Crystal  Method  Remark  Formation energy [eV/atom]
amorphous GaGeTeS (atomic ratio Ga:Ge:Te:S = 18:23:10:49)  ML-r²SCAN+D3  a learned potential made the glass  -0.4
amorphous Si–La–Ti–O–N (20.4 at.% Si, 17.6 at.% La, 1.2 at.% Ti, 43.2 at.% O and 17.6 at.% N)  ML-r2SCAN meta-GGA  a learned potential made the glass  -2.8
amorphous GaGeSbS (atomic ratio Ga:Ge:Sb:S = 16:16:15:53)  ML-r²SCAN+D3  a learned potential made the glass  -0.4
amorphous Ge–Y–Ta–O–N (18.8 at.% Ge, 13.6 at.% Y, 4.4 at.% Ta, 51.1 at.% O and 12 at.% N)  ML-r2SCAN meta-GGA  a learned potential made the glass  -2.5
amorphous Ta–Al–Si–O (16 at.% Ta, 8 at.% Al, 8 at.% Si and 68 at.% O)  ML-r2SCAN meta-GGA  a learned potential made the glass  -3.0
amorphous LaAsSe (atomic ratio La:As:Se = 20:13:67)  ML-r²SCAN+D3  a learned potential made the glass  -0.8
amorphous As83La17 oxynitride with 20% N  ML-r2SCAN meta-GGA  a learned potential made the glass  -1.8
amorphous As51Ge2S47  ML-r²SCAN+D3  a learned potential made the glass  0.0
amorphous Si–Ta–La–Y–O (11.9 at.% Si, 8.9 at.% Ta, 8.9 at.% La, 4.4 at.% Y and 65.9 at.% O)  ML-r2SCAN meta-GGA  a learned potential made the glass  -3.3
amorphous Te54Se46  ML-r²SCAN+D3  a learned potential made the glass  0.1
amorphous Si–Al–Mg–O (23.7 at.% Si, 6.6 at.% Al, 6.2 at.% Mg and 63.5 at.% O)  ML-r2SCAN meta-GGA  a learned potential made the glass  -2.9
amorphous Si–Y–Al–O–N (18.8 at.% Si, 12.2 at.% Y, 8.2 at.% Al, 45.5 at.% O and 15.2 at.% N)  ML-r2SCAN meta-GGA  a learned potential made the glass  -2.7
amorphous Mg69Si31 oxide  ML-r2SCAN meta-GGA  a learned potential made the glass  -2.9
amorphous Ge–Al–La–O (19.5 at.% Ge, 13.7 at.% Al, 2.9 at.% La and 63.9 at.% O)  ML-r2SCAN meta-GGA  a learned potential made the glass  -2.6
amorphous BiS (atomic ratio Bi:S = 27:73)  ML-r²SCAN+D3  a learned potential made the glass  -0.1
amorphous La57Sb41Sr2 oxide  ML-r2SCAN meta-GGA  a learned potential made the glass  -2.8
amorphous Sc53Si47 oxide  ML-r2SCAN meta-GGA  a learned potential made the glass  -3.3
amorphous GaGeSbTe (atomic ratio Ga:Ge:Sb:Te = 12:17:14:57)  ML-r²SCAN+D3  a learned potential made the glass  -0.1
amorphous Si–La–O–N (31.7 at.% Si, 6.5 at.% La, 38.9 at.% O and 22.9 at.% N)  ML-r2SCAN meta-GGA  a learned potential made the glass  -2.3
amorphous GaGeTe (atomic ratio Ga:Ge:Te = 5:19:76)  ML-r²SCAN+D3  a learned potential made the glass  0.0
amorphous Si–Y–La–O (16.5 at.% Si, 12.5 at.% Y, 7.7 at.% La and 63.3 at.% O)  ML-r2SCAN meta-GGA  a learned potential made the glass  -3.4
amorphous Si–La–Al–O (14.8 at.% Si, 12.6 at.% La, 9.6 at.% Al and 63 at.% O)  ML-r2SCAN meta-GGA  a learned potential made the glass  -3.3
amorphous GaGeAsTe (atomic ratio Ga:Ge:As:Te = 10:38:28:24)  ML-r²SCAN+D3  a learned potential made the glass  0.0
amorphous GeSbTe (atomic ratio Ge:Sb:Te = 31:25:44)  ML-r²SCAN+D3  a learned potential made the glass  0.1